These calculated values have been blurred a little, so none is exact.

The E_b (positive = bound) for neutral defects that approximate DFT-HSE06 assigns to Ga on Al's site next to Si on Al's site in wurtzite AlN (P63mc) is 0.23 eV.
Checked the approximate DFT-HSE06 E_b (positive = bound) for neutral defects for a defect pair of H in an interstitial position and substitutional S on the N site in wurtzite GaN and got 1.5 eV.
The table lists the approximate DFT-HSE06 E_b (positive = bound) for neutral defects for Ca on Al's site next to Y on Al's site in wurtzite AlN (P63mc) as about -0.03 eV.
In approximate DFT-HSE06, the E_b (positive = bound) for neutral defects associated with a defect pair of substitutional Li on the Zn site and substitutional Cu on the Zn site in wurtzite ZnO (P6_3mc, hexagonal) (remark: a level of Li_Zn(0) may be missing; Li_Zn probably holds its hole too weakly here) is 0.7 eV.
Within approximate DFT-HSE06, the E_b (positive = bound) for neutral defects for a defect pair of a P substitutional and a Ge substitutional in C (Fd-3m, cubic) comes to about -1.62 eV.
The approximate DFT-HSE06 value of the E_b (positive = bound) for neutral defects for a defect pair of an O vacancy and substitutional Si on the Al site in theta-Al2O3 (C2/m, monoclinic) is 1.1 eV.
The short answer is that the approximate DFT-HSE06 E_b (positive = bound) for neutral defects for a defect pair of substitutional S on the N site and substitutional Li on the Ga site in wurtzite GaN is about 4.5 eV.
